Predictions of a model fitted to DFT for real and hypothetical materials (not first-principles results).

ML-r2SCAN with hybrid band edges run on MgHfO3 on a 4H-SiC substrate (remark: a learned potential made the glass; this method failed a lab check) finished: electron barrier = 0.7 eV
ML-r2SCAN with hybrid band edges run on Ga0.9Dy0.1O1.09N0.27 on a GaSb substrate (remark: a learned potential made the glass; this method failed a lab check; 4f levels left out) finished: electron barrier = 0.2 eV
ML-r2SCAN with hybrid band edges run on Sc0.7Zn0.3O1.35 on a GaN substrate (remark: a learned potential made the glass; this method failed a lab check) finished: electron barrier = 1.2 eV
ML-r2SCAN with hybrid band edges run on Y0.6Sm0.4O1.29N0.14 on a GaN substrate (remark: a learned potential made the glass; this method failed a lab check; 4f levels left out) finished: electron barrier = 1.2 eV
ML-r2SCAN with hybrid band edges run on Lu0.8Al0.2O1.5 on a Ge substrate (remark: a learned potential made the glass; this method failed a lab check) finished: electron barrier = 2.8 eV
ML-r2SCAN with hybrid band edges run on La0.9Hf0.1O1.13N0.28 on a GaN substrate (remark: a learned potential made the glass; this method failed a lab check) finished: electron barrier = 1.0 eV
ML-r2SCAN with hybrid band edges run on Nb0.8P0.2O2.5 on a SiGe3 substrate (remark: a learned potential made the glass; this method failed a lab check) finished: electron barrier = 0.7 eV
ML-r2SCAN with hybrid band edges run on N0.6Mg0.4O1.9 on an InP substrate (remark: a learned potential made the glass; this method failed a lab check) finished: electron barrier = 3.0 eV
ML-r2SCAN with hybrid band edges run on B0.9Hf0.1O1.33N0.15 on a Ge substrate (remark: a learned potential made the glass; this method failed a lab check) finished: electron barrier = 4.3 eV
ML-r2SCAN with hybrid band edges run on Al2Mg2O5 on a 3C-SiC substrate (remark: a learned potential made the glass; this method failed a lab check) finished: electron barrier = 2.8 eV
ML-r2SCAN with hybrid band edges run on Sc0.7Tb0.3O1.5 on a Ge substrate (remark: a learned potential made the glass; this method failed a lab check; 4f levels left out) finished: electron barrier = 2.7 eV
ML-r2SCAN with hybrid band edges run on amorphous Dy2O3 on 4H-SiC (remark: a learned potential made the glass; this method failed a lab check; 4f levels left out) finished: electron barrier = -0.3 eV